Task: estimate the ML-HSE06 result for triclinic ZnSnF₄ [P1].
Answer: estimated band gap E_g 4.6 eV

Task: estimate the ML-r2SCAN result for monoclinic SrY₃Zr₂N₆ [C2/m].
Answer: estimated band gap E_g 0.0 eV

Q: What does ML-r2SCAN give for cubic TiPdPtGa [F4̄3m]?
A: The ħω_p is 4.3 eV.

Q: What does ML-r2SCAN+U and HSE06 give for NbSrO(AsO4) [P-1]?
A: The optical permittivity ε_opt is 3.9.

Q: What does ML-r2SCAN give for tetragonal Ni₆SbSe₂ [I4mm]?
A: The bulk elastic modulus is 128 GPa.

Q: What does ML-r2SCAN give for trigonal BaScIr₂Ga₂ [P3m1]?
A: The ħω_p is 3.7 eV.

Q: What does ML-RPBE give for the (100) surface of Sc2SiO5 [P-1]?
A: The E_ads(N) from RPBE is 2.6 eV.

Task: estimate the ML-r2SCAN+rVV10 result for rhombohedral K₄ZnP₂ [R3̄m].
Answer: effective mass of electrons 0.3 m₀

Q: What does ML-r2SCAN give for V2Ni3 [Cmcm]?
A: The ħω_p is 2.6 eV.

Task: estimate the ML-r2SCAN result for the (101) facet of monoclinic Zn₂TeCl₃ [P2₁/c].
Answer: E_vac − E_VBM 6.5 eV

Task: estimate the ML-r2SCAN+rVV10 result for triclinic Rh₃IrS₆ [P1̄].
Answer: effective mass of electrons 1.0 m₀

Task: estimate the ML-r2SCAN+rVV10 result for C9H14Br5Na2P [P-1].
Answer: hole mass 8 m₀

Q: What does ML-r2SCAN+rVV10 give for I4/m Ga2Te5(121) on Fm-3m NiO(100) (remark: this method failed a lab check)?
A: The work per unit area to separate the interface into two free surfaces is 0.6 J/m2.

Task: estimate the ML-r2SCAN result for the (112̄) facet of monoclinic CuCdAlBi₃ [Cm].
Answer: surface energy γ 0.4 J/m2

Task: estimate the ML-HSE06+SOC result for AlSb/In0.4375Ga0.5625Sb on AlP0.25Sb0.75(110) (remark: this method failed a lab check).
Answer: VBO (AlSb relative to In₀.₄₃₇₅Ga₀.₅₆₂₅Sb) -0.6 eV

Q: What does ML-HSE06+SOC give for In0.625Al0.375P/MgS0.875Se0.125 on GaAs(001) (remark: this method failed a lab check)?
A: The VBO (In₀.₆₂₅Al₀.₃₇₅P relative to MgS₀.₈₇₅Se₀.₁₂₅) is 1.8 eV.

Q: What does ML-HSE06 give for C6H3O2NCl2 [P-1]?
A: The estimated band gap E_g is 3.0 eV.

Task: estimate the ML-r2SCAN+U result for tetragonal Sr₂CoTiO₆ [P4/mmm].
Answer: ħω_p 2.4 eV

Q: What does ML-r2SCAN with hybrid band edges give for the interface between Sr₀.₆Ti₀.₄O₁.₄ and MoSe₂ monolayer (remark: a learned potential made the glass; this method failed a lab check)?
A: The conduction band discontinuity (barrier for electrons) is 3.1 eV.

Q: What does ML-HSE06 give for glassy GeSeS (atomic ratio Ge:Se:S = 32:46:22) (remark: a learned potential made the glass)?
A: The estimated electronic band gap ignoring tail states is 2.4 eV.

Task: estimate the ML-HSE06 result for glassy Sc–Ta–O–N (19.5 at.% Sc, 16.6 at.% Ta, 49.8 at.% O and 14 at.% N) (remark: a learned potential made the glass).
Answer: estimated bandgap energy with band tails included 3.8 eV

Task: estimate the ML-r2SCAN+rVV10 result for the (111) facet of tetragonal CdMnGa₄Se₈ [P4̄].
Answer: surface energy γ 0.7 J/m2

Task: estimate the ML-r2SCAN+rVV10 result for tetragonal BaMg₂Cd₃Se₄Br₄ [I4/mmm].
Answer: effective mass of electrons 0.27 m₀

Q: What does ML-r2SCAN+U+rVV10 give for the (101) facet of triclinic Tl₄(CO₂)(CO₃)₇ [P1]?
A: The surface energy γ is 0.5 J/m2.